At the ML-r2SCAN meta-GGA level, ZrTi2Cu6O12 [Pmc21] (at 300 K) shows a lattice thermal conductivity κ_pure of isotopically pure material of 3 W/m·K.
At the ML-r2SCAN meta-GGA level, the orthorhombic SnPd₂K₂(1 2 1) surface [Immm, orthorhombic] shows a work function Φ of 2.7 eV.
At the ML-r2SCAN meta-GGA level, triclinic C₁₆H₃₆N₄NiO₄P₂S₄ [P1̄, triclinic] shows a static relative permittivity of 4.3.
At the ML-HSE06 hybrid DFT level, orthorhombic GaInAgZr [Pmmm, orthorhombic] shows an estimated Eg of 0.0 eV.
According to ML-r2SCAN meta-GGA, Y2AgGa2 [Cmmm] has a G of 42 GPa.
At the ML model of a learned potential level, melt-quenched amorphous Al–Si–La–O–N (19.3 at.% Al, 14.4 at.% Si, 7.4 at.% La, 39.5 at.% O and 19.5 at.% N) shows a dens. of 3.7 g/cc.
According to ML-r2SCAN with HSE06 band edges, a substitutional Mg impurity at the Se site in triclinic Mo₂RuSe₄ [P1̄, triclinic] (in the growth regime where the defect forms most readily) (remark: further charges may be stable) has an energy of defect formation with the Fermi level at the gap centre of 2.5 eV.
At the ML-r2SCAN with hybrid band edges level, a-SnO₂ on SiGe₃ (remark: a learned potential made the glass; this method failed a lab check) shows an electron barrier height of -1.1 eV.